* CrIr4As4 (I4/m, No. 87): ML-DFT-PBEsol unsigned degree of spin polarisation at EF 0.0 %
* La5Sb4As (P-3m1, No. 164): ML-r²SCAN+rVV10 volume 33.9 Å³ per atom
* CoCrTiHf (F-43m, No. 216): ML-DFT-r2SCAN solar-weighted absorptance of an optically thick sample 44.5 %
* Zn2Sc10Y8Si4Ge3 (P-3m1, No. 164): ML-DFT-r2SCAN width of the hyperbolic region 0.000 eV
* Cu2O3H3F (C2/m, No. 12): ML-r²SCAN+U paramagnetic Curie temperature θp -27 K
* CaZnSe2O6 (Pmn2_1, No. 31): ML-r²SCAN shifted to the HSE06 gap direct absorption onset at α = 10 μm⁻¹ 6.00 eV
* AlFe4V3 (Pmmm, No. 47), (102) face: ML-DFT-r2SCAN tensile surface stress τ averaged over in-plane directions 0.85 N/m
* Ir2TaIn2 (P-3m1, No. 164): ML-DFT-r2SCAN DOS at the Fermi level 0.342 per eV per atom
* VTi2Hf3BC (P1, No. 1): ML-DFT-r2SCAN magnetization M 0.001 μ_B/atom
* CuCrBaS4 (Imma): ML-DFT-r2SCAN Debye temperature θD from the average phonon frequency 368 K
* HfBiAgS4 (Imma, No. 74): ML-DFT-r2SCAN bulk/shear modulus ratio 3.00
* Ta4NiO11 (P6_322, No. 182), neutral point defect v_Ni, Ni-rich: ML-DFT-r2SCAN total magnetic moment change ΔM -1.07 Bohr magnetons